Neural-network predictions for real and hypothetical materials (not first-principles results).

1L arsenene supported on NiSi₂(111) by ML-r2SCAN+rVV10 -> work of adhesion W_adh for rigid separation 0.73 J/m^2
1L PtSe₂ supported on Co(0001) by ML-r2SCAN+rVV10 -> work of adhesion W_adh for rigid separation 1.48 J/m^2
1L GaSe supported on AuIn₂(111) by ML-r2SCAN+rVV10 -> work of adhesion W_adh for rigid separation 0.30 J/m^2
1L GeS supported on 1T-TaS₂ by ML-r2SCAN+rVV10 -> work of adhesion W_adh for rigid separation 0.33 J/m^2
1L h-BN supported on HfN(100) by ML-r2SCAN+rVV10 -> work of adhesion W_adh for rigid separation 0.54 J/m^2
1L ZrNCl supported on Rh(111) by ML-r2SCAN+rVV10 -> work of adhesion W_adh for rigid separation 0.45 J/m^2
1L phosphorene supported on Al(111) by ML-r2SCAN+rVV10 -> work of adhesion W_adh for rigid separation 0.70 J/m^2
monolayer WSSe (S side down) on graphite by ML-r2SCAN+rVV10 -> work of adhesion W_adh for rigid separation 0.33 J/m^2